Neural-network predictions for possibly hypothetical materials (not simulated directly):

ML-r2SCAN meta-GGA run on amorphous ZrO2/Zn3Co interface (remark: a learned potential made the glass) finished: unrelaxed Wad = 0.92 J m⁻²
ML-r2SCAN meta-GGA run on amorphous ZrO2/Re3Pd interface (remark: a learned potential made the glass) finished: unrelaxed Wad = 1.86 J m⁻²